crystal	symmetry	theory	remark	result
monolayer WS2 on NbC(100)	-	ML-r2SCAN+rVV10 with HSE06 band edges	this method failed a lab check	Φ_Bn 0.23 eV
As8 Ge1 S12 Tc1 Y14	P3m1	ML-r2SCAN+rVV10	-	shear elastic modulus 39.5 GPa
Hf1 Mo1 O4	I41md	ML-r2SCAN, quasi-harmonic to first order	-	mean linear thermal expansion coefficient at 300 K from r2SCAN 3.1 ppm/K
single-layer MoSSe (S side down) supported on ZrC(100)	-	ML-r2SCAN+rVV10 with HSE06 band edges	this method failed a lab check	Φ_Bn 0.13 eV
Ca1 La2 S4 Y1	P2/m	ML-rev-vdW-DF2	-	estimated energy gap 0.00 eV
La1 O3 Sc1	Ibca	ML-r2SCAN	-	mean linear CTE at 300 K 8.4 ppm/K
hexagonal Sc5Si3(10-10)/hexagonal CaIn2P2(0001) junction	-	ML-r2SCAN+rVV10	this method failed a lab check	work of separation 2.37 J m⁻²
Cu1 Ni2 Po6 Sc3 Y1	Pmm2	ML-r2SCAN	-	plasma frequency 2.34 eV